Estimates, from a fitted model

Each compound, then its ML-estimated linear thermal expansivity [×10⁻⁶ K⁻¹]
Er1 Mo1 N3 (space group R3c), 8.1
Rb3Pt7, 15.1
F6 Si1 Sr1, 20.8
C4 Co4 Si1 (space group P63mc), 8.8
Ca1 Ge2 S5 (space group P-1), 12.8
Eu2 Mo1 O6, 8.4
Ca2LaNbO6, 10.1
C8 Ga6 Hg3 Si2, 9.2
H1 Nd1 O2, 12.2
Y0.5Nb0.5, 8.5
Ca3 I7 Na1, 31.5
K2 O7 Sr1 V2, 21.3
Cr1 S6 Sm1 Te1, 13.6
Mn1 S3 Sr1, 15.4
C6 Mn5, 10.7
Ti2AlC0.53N0.47, 8.1
S4 Si1 Te1, 16.8
Mo1 N3 Y1 (space group P21/m), 8.2
Bi1 Nd1 O5 Ti1, 8.9
C2 Mn1 Mo2 Ti1, 7.9
H6 N1 O4 V1, 22.3
Cs1 Mo2 O8 Yb1, 11.6
Er2 S7 Ti2, 13.4
LaRhSi0.3Ge2.7, 12.9